Values estimated by a neural network

At the ML-r2SCAN+rVV10 level, tetragonal Ca2ZnN2(001) on a hexagonal MoS2(0001) substrate (remark: this method failed a lab check) shows a work of separation of 0.68 J/m².

According to ML-r2SCAN+rVV10, Fm-3m CaF2(110) on P-3m1 CaZn2P2(10-11) (remark: this method failed a lab check) has a work of separation of 0.67 J/m².

At the ML-r2SCAN+rVV10 level, tetragonal PbClF(001) on a cubic CuI(110) substrate (remark: this method failed a lab check) shows a work of separation of 0.15 J/m².

According to ML-r2SCAN+rVV10, cubic ZrMo2(111) on an orthorhombic Ca3GeO(121) substrate (remark: this method failed a lab check) has a work of separation of 2.18 J/m².

According to ML-r2SCAN+rVV10, cubic ScS(100) on a rhombohedral MoS2(0001) substrate (remark: this method failed a lab check) has a work of separation of 0.70 J/m².

According to ML-r2SCAN+rVV10, fcc Cu(111) on a cubic InAs(100) substrate (remark: this method failed a lab check) has a work of separation of 1.90 J/m².

At the ML-r2SCAN+rVV10 level, trigonal ZrSe2(0001) on an orthorhombic CsPbBr3(010) substrate (remark: this method failed a lab check) shows a work of separation of 0.25 J/m².

According to ML-r2SCAN+rVV10, TiSi2(021) [Cmcm] on a trigonal SiO2(10-11) substrate, coincidence cell 2 (remark: this method failed a lab check) has a work of separation of 2.03 J/m².

At the ML-r2SCAN+rVV10 level, orthorhombic TiGe2(010) on an orthorhombic NdBO3(101) substrate (remark: this method failed a lab check) shows a work of separation of 0.82 J/m².

At the ML-r2SCAN+rVV10 level, F-43m ZnS(110) on P4/nmm Ta2Se(001), fit 2 (remark: this method failed a lab check) shows a work of separation of 0.36 J/m².

At the ML-r2SCAN+rVV10 level, P63/mmc CaIn2P2(0001) on P63mc AlN(11-20) (remark: this method failed a lab check) shows a work of separation of 1.37 J/m².

At the ML-r2SCAN+rVV10 level, orthorhombic CrB(021) on a hexagonal MoTe2(0001) substrate (remark: this method failed a lab check) shows a work of separation of 1.47 J/m².

At the ML-r2SCAN+rVV10 level, B1 NdSb(100) on a hexagonal Ti2AlC(0001) substrate (remark: this method failed a lab check) shows a work of separation of 2.48 J/m².

At the ML-r2SCAN+rVV10 level, F-43m BN(110) on Fm-3m CeO2(111) (remark: this method failed a lab check) shows a work of separation of 1.62 J/m².

According to ML-r2SCAN+rVV10, orthorhombic FeAl6(001) on an orthorhombic GeS(001) substrate (remark: this method failed a lab check) has a work of separation of 1.22 J/m².

According to ML-r2SCAN+rVV10, trigonal HfS2(0001) on an orthorhombic CaSnO3(010) substrate (remark: this method failed a lab check) has a work of separation of 0.47 J/m².

At the ML-r2SCAN+rVV10 level, tetragonal V8N(110) on a hexagonal BeO(11-20) substrate, coincidence cell 2 (remark: this method failed a lab check) shows a work of separation of 1.51 J/m².

According to ML-r2SCAN+rVV10, Pm-3m TiIr3(100) on P-3m1 HfSe2(0001) (remark: this method failed a lab check) has a work of separation of 1.48 J/m².

At the ML-r2SCAN+rVV10 level, Fm-3m KF(100) on Pnma ScAlO3(100) (remark: this method failed a lab check) shows a work of separation of 0.74 J/m².

According to ML-r2SCAN+rVV10, P-3m1 MgI2(0001) on R-3m MgAl2Se4(0001) (remark: this method failed a lab check) has a work of separation of 0.18 J/m².

According to ML-r2SCAN+rVV10, tetragonal GeO2(100) on a trigonal CaMg2As2(0001) substrate (remark: this method failed a lab check) has a work of separation of 0.84 J/m².

According to ML-r2SCAN+rVV10, tetragonal TaP(101) on a cubic GaSb(100) substrate (remark: this method failed a lab check) has a work of separation of 1.90 J/m².

According to ML-r2SCAN+rVV10, cubic Pd3Sn(110) on an anti-K2NiF4-type Ca4Bi2O(001) substrate (remark: this method failed a lab check) has a work of separation of 1.93 J/m².

According to ML-r2SCAN+rVV10, P63/mmc Ta3AlC2(0001) on P63/mmc AuSn(0001) (remark: this method failed a lab check) has a work of separation of 3.37 J/m².

At the ML-r2SCAN+rVV10 level, hexagonal ZrB2(10-11) on a hexagonal AlN(11-20) substrate (remark: this method failed a lab check) shows a work of separation of 2.11 J/m².

At the ML-r2SCAN+rVV10 level, cubic SrF2(111) on a C49 ZrSi2(010) substrate (remark: this method failed a lab check) shows a work of separation of 1.08 J/m².

According to ML-r2SCAN+rVV10, I4/mmm TiH2(112) on Im-3m W(110) (remark: this method failed a lab check) has a work of separation of 3.56 J/m².

At the ML-r2SCAN+rVV10 level, tetragonal MnIr(112) on a body-centered cubic Ta(110) substrate, coincidence cell 2 (remark: this method failed a lab check) shows a work of separation of 5.08 J/m².

At the ML-r2SCAN+rVV10 level, Fm-3m CaS(100) on C2/c Nb2O5(001) (remark: this method failed a lab check) shows a work of separation of 0.61 J/m².

According to ML-r2SCAN+rVV10, tetragonal NbPd3(112) on a rhombohedral MgCN2(01-12) substrate (remark: this method failed a lab check) has a work of separation of 1.01 J/m².

At the ML-r2SCAN+rVV10 level, I-42d AgInS2(110) on Pbam Ca2SnO4(101) (remark: this method failed a lab check) shows a work of separation of 1.04 J/m².

According to ML-r2SCAN+rVV10, tetragonal CuAu(101) on a cubic C(100) substrate (remark: this method failed a lab check) has a work of separation of 2.97 J/m².